In place of calculations or measurements, all entries below give a machine-learned model's estimate of what the named method would yield. Some random noise has been added.

The entry for B on Ge's site next to vanadium on Ge's site in zinc-blende SiGe (F-43m, an ordered alloy) records the ML-predicted HSE E_bind for neutral defects (positive = bound) as 0.9 eV.
With the ML-predicted HSE functional, the association energy for neutral defects (isolated defects minus complex) for the antimony–nitrogen complex (Sb_{Ge}–N_{i}) in Ge works out to 0.9 eV.
System: the NiSi2 (fluorite type)/Si(110) interface with B on the Si sublattice (remark: an idealized interface); functional: ML-predicted r²SCAN; interface segregation energy (lowest-energy interface site minus semiconductor bulk site): -0.7 eV.
ML-predicted HSE predicts the E<sub>b</sub> (positive = bound) for neutral pair from neutral constituents for Te<sub>C</sub>-Ti<sub>i</sub> in 4H-SiC to be about 0.2 eV.
Result for a Sn<sub>Ge</sub>-Al<sub>i</sub> pair in zinc-blende SiGe (an ordered alloy), ML-predicted HSE level, binding energy of the complex for neutral pair from neutral constituents (positive if bound): 0.3 eV.
Our ML-predicted r²SCAN estimate of the segregation energy (minimum dopant energy over interface sites minus its energy within the semiconductor) for a substitutional Sn atom at the PtSn4/SiGe(110) interface (remark: an idealized interface) is about -0.5 eV.
For reference, the ML-predicted r2SCAN+rVV10 work of separation (relaxed separated slabs minus the joined interface, per unit area, with the impurity on its preferred side) for the Pt3Sn(111)-on-Y2Si2O7(110) interface carrying an amount of H equivalent to 0.83 ML (remark: this method failed a lab check: a work of adhesion's change between two substrates) is 1.0 J m-2.
Method: ML-predicted r²SCAN; property: interfacial segregation energy; structure: interstitial Au at the interface that Si(110) forms with Y (remark: an idealized interface); value: -3.9 eV.
Estimated relaxed interfacial work of separation for In(101) in contact with baddeleyite-structured ZrO2(111) across an interface containing F at 4.0 atoms per nm² (remark: this method failed a lab check: a work of adhesion's change between two substrates) (ML-predicted r2SCAN+rVV10): about 1.10 J m-2.
Using ML-predicted r2SCAN+rVV10, we find that the interfacial work of separation (both surfaces relaxed, impurity retained by the one that binds it more strongly) for the RuAl(110)-on-NaCl(110) interface carrying 1.4e15 S atoms per square centimetre (remark: this method failed a lab check: a work of adhesion's change between two substrates) is 0.4 J m-2.
ML-predicted HSE predicts the pair binding energy for neutral pair from neutral constituents (energy cost of separating the pair) for the palladium–zirconium complex (Pd_Si–Zr_Si) in zinc-blende SiGe (chemically ordered alloy) to be 1.43 eV.
Going by ML-predicted HSE, the pair binding energy (energy released on pairing) for neutral defects for interstitial B next to interstitial Cr in monoclinic HfO2 (P21/c) should be 0.54 eV.
The predicted interstitial binding energy (relative to the existing neutral cluster and a distant neutral interstitial, positive if bound) for an interstitial Ru atom trapped by a complex of one vacancy and two Ge on adjoining lattice sites in diamond cubic silicon, using ML-predicted HSE, is about 4.20 eV.
For N occupying one Ge site at the interface of Ni3Sn4 (relaxed from COD 2106093) on Ge(110) (remark: an idealized interface), the ML-predicted r²SCAN best-site segregation energy (interface minus semiconductor interior) is about -1.1 eV.
